Crystal	Theory	Remark	Work of separation [J/m²]
Pt(111) on NaCl(001) (rock salt structure)	ML-r2SCAN+rVV10	this method failed a lab check	0.52
Cu(001) bonded to LaScO₃(100)	ML-r2SCAN+rVV10	this method failed a lab check	1.28
Sn(100) bonded to CeO₂(110)	ML-r2SCAN+rVV10	this method failed a lab check	1.14
TiAl(101) bonded to rutile-structured GeO₂(100)	ML-r2SCAN+rVV10	this method failed a lab check	3.34
Ce(001) bonded to CoSi(110)	ML-r2SCAN+rVV10	this method failed a lab check	3.16
NiAl(110) bonded to RhSi(001)	ML-r2SCAN+rVV10	this method failed a lab check	2.86
Cu3Au(111) on BaWO4(001) (scheelite structure)	ML-r2SCAN+rVV10	this method failed a lab check	0.54
Ca(111) bonded to MoB₂(101̄4)	ML-r2SCAN+rVV10	this method failed a lab check	2.61
Fe(110) on Ta-ended TaN(10−12) (tungsten carbide structure)	ML-r2SCAN+rVV10	this method failed a lab check	4.27
TiAl(101) bonded to Mo-terminated Mo₃Si(001)	ML-r2SCAN+rVV10	this method failed a lab check	3.80
Na(110) on Li2SiO3(100) (lithium metasilicate structure)	ML-r2SCAN+rVV10	this method failed a lab check	0.26
Ir(001) bonded to WO₂(100)	ML-r2SCAN+rVV10	this method failed a lab check	2.70